| Formula | Symmetry | Case | Functional | Remark | Result |
|---|---|---|---|---|---|
| CuScSeCl | I2_12_12_1 | N substitutional on Cl | ML-r²SCAN with HSE06 band edges | further charges may be stable | transition level above valence band (0/-1) 0.3 eV |
| Cd2SnBi4PbO12 | C2 | at T = 300 K | ML-DFT (r2SCAN) | - | isotopically pure lattice thermal conductivity 1.4 W/(m K) |
| LuTiZnGaO6 | Pna2_1 | - | ML-DFT (r2SCAN) | - | predicted band gap 3.5 eV |
| In0.125Ga0.875P/Al0.6875Ga0.3125As0.4375P0.5625, (001) orientation, at the in-plane lattice constant of GaAs | - | - | ML-HSE06 + spin-orbit coupling | this method failed a lab check | electron barrier from the first layer into the second -0.1 eV |
| C2/m Ga2O3(100) covered by F-43m GaP(100) | - | - | ML-r²SCAN+rVV10 with HSE06 band edges | - | valence offset (film less substrate) 3.2 eV |
| Ce14FeIr3Pt6 | Imm2 | (010) surface | ML-DFT (r2SCAN) | - | work function 2.8 eV |
| Ca46Se54 glass | - | - | ML-r²SCAN with HSE06's shift | a learned potential made the glass; this method failed a lab check | predicted Tauc gap 3.0 eV |
| F-43m InP(100) covered by R-3m RbLaS2(0001) | - | - | ML-r²SCAN+rVV10 with HSE06 band edges | - | valence offset (film less substrate) -0.5 eV |
| MnTi3O8 | Pmm2 | - | ML-r²SCAN and HSE06 | - | electronic permittivity 5.8 |
| GeTi2O6 (201) surface | P-42_1m | - | ML-RPBE | - | adsorption energy of H by RPBE -0.2 eV |
| Li5MgSbSe2 (010) surface | Imm2 | - | ML-r²SCAN+rVV10 | - | ionization potential 4.0 eV |
| MgGeO3 | Pnma | Mg migration by the vacancy mechanism, charge: 2, path: the easiest | ML-r²SCAN on a learned potential's paths | - | migration barrier 2.5 eV |